Estimates for ideal, clean interfaces

Q: What does ML-estimated r2SCAN+rVV10 give for sodium lutetium sulfide (0001) covered by lanthanum dihydride (111) (remark: this method failed a lab check: work of separation)?
A: The work of separation is 0.5 J/m².

Task: estimate the ML-estimated r2SCAN+rVV10 result for samarium (0001) covered by TaMoN (001).
Answer: work of separation 2.4 J/m²

Q: What does ML-estimated r2SCAN+rVV10 give for the nickel (001)/lanthanum aluminate (10−10) (rhombohedral perovskite type) interface (remark: this method failed a lab check: a work of adhesion's change between two substrates)?
A: The work of separation is 1.5 J/m².

Q: What does ML-estimated r2SCAN+rVV10 give for the titanium nitride (001)/dinickel boride (112) (CuAl2 type) interface (remark: this method has passed no lab check, and failed one on pairs that react)?
A: The work of separation is 2.4 J/m².

Q: What does ML-estimated r2SCAN+rVV10 give for Im-3m Nb(100) on Pm-3m Ba3SnO(100)?
A: The work of separation is 1.8 J/m².

Task: estimate the ML-estimated r2SCAN+rVV10 result for Sr3SnO (100) covered by technetium (10-10).
Answer: work of separation 2.1 J/m²

Q: What does ML-estimated r2SCAN+rVV10 give for distrontium silicide (001) covered by Ru5Si3 (010) (remark: this method failed a lab check: work of separation)?
A: The work of separation is 2.3 J/m².

Task: estimate the ML-estimated r2SCAN+rVV10 result for bismuth oxyiodide (001) covered by yttrium tetraboride (100) (remark: this method failed a lab check: work of separation).
Answer: work of separation 0.5 J/m²

Q: What does ML-estimated r2SCAN+rVV10 give for silver indium selenide (110) covered by germanium selenide (100)?
A: The work of separation is 0.3 J/m².

Task: estimate the ML-estimated r2SCAN+rVV10 result for xenon (110) covered by manganese dioxide (110).
Answer: work of separation 0.4 J/m²

Task: estimate the ML-estimated r2SCAN+rVV10 result for the CuZn (110)/zinc metatitanate (0001) (ilmenite type) interface (remark: this method failed a lab check: a work of adhesion's change between two substrates).
Answer: work of separation 1 J/m²

Task: estimate the ML-estimated r2SCAN+rVV10 result for P-6m2 LiPd(10-10) on R-3m CuInO2(11-20) (remark: this method failed a lab check: work of separation).
Answer: work of separation 1.9 J/m²